Compound & Symmetry & Case & Functional & Remark & Result \\
\hline
(021)-oriented Ba3UN4 surface & Pbca, No. 61 & - & ML-r2SCAN meta-GGA & - & IP 1.88 eV \\
CaSc2Al2 & I4/mmm, No. 139 & - & ML-r2SCAN meta-GGA & - & unscreened plasma frequency 2.70 eV \\
NaRa3Nd3Si6O20 & Ama2, No. 40 & - & ML-r2SCAN meta-GGA & - & electron effective mass 0.48 m_0 \\
HfIr3/Si(100), with segregated Cl & - & - & ML-r2SCAN meta-GGA & - & energy per unit interface area -0.07 J/m^2 \\
(0001)-oriented SrZn2N2 surface & P-3m1, No. 164 & - & ML-r2SCAN meta-GGA & - & IP 4.06 eV \\
monolayer ZrS2 on Td-WTe2 & - & - & ML-r²SCAN+rVV10 & - & unrelaxed W_sep 0.27 J/m^2 \\
MgZnSi2As4 & I-4 & - & ML-r2SCAN meta-GGA & without LO-TO splitting & highest optical phonon frequency at Γ 398 1/cm \\
MgLaScSe4 & P2/m, No. 10 & - & ML-r2SCAN meta-GGA & - & G 29.2 GPa \\
InAlTe3 & Cm, No. 8 & temperature: 300 & ML-r²SCAN+rVV10 & - & isotopically pure average lattice thermal conductivity at 300 K (r2SCAN, BTE) 2.87 W/mK \\
(221)-oriented ZnFe2Co3 surface & Cmmm, No. 65 & - & ML-r2SCAN meta-GGA & - & surface energy σ 2.41 J/m^2 \\
Mg5TeSe3S & P1 & - & ML-r²SCAN+rVV10 & - & average linear thermal expansion coefficient at 300 K 5.6 ×10⁻⁶ K⁻¹ \\
Ca2In2S5 & R-3, No. 148 & for T = 300 K & ML-r²SCAN+rVV10 & - & monoisotopic lattice thermal conductivity 3.8 W/mK \\
InGaAs (In fraction 0.3125)–Cd0.25Mg0.75S0.3125Se0.6875 heterointerface on a (001) InP substrate & - & - & ML-HSE06 + spin-orbit coupling & this method failed a lab check & conduction band offset ΔE_c (positive if lower in In0.3125Ga0.6875As) 0.70 eV \\
NaSr15Co8Nb8O48 & F-43m, No. 216 & - & ML-r²SCAN+U & - & estimated band gap 0.16 eV \\
CaCdZn2S4 & I-42m, No. 121 & - & ML-GW (G₀W₀@HSE06) & - & estimated band gap 3.79 eV \\
Ga2TeSe4 & I4/m & Se vacancy & ML-DD-RSH-CAM & further charges may be stable & ε(0/−) − E_v 1.11 eV \\